Estimates from a network trained on simulations for possibly hypothetical materials (not calculations):

ML-r²SCAN predicts that amorphous Ge₀.₃₆Sb₀.₂₆Se₀.₂₃Te₀.₁₅ (remark: a learned potential made the glass) has a static dielectric constant of 29.9. ML-r²SCAN gives amorphous Hf₀.₇₆Zr₀.₁₁W₀.₀₈Ge₀.₀₅O₂.₀₈ (remark: a learned potential made the glass) a static dielectric constant of 18.1.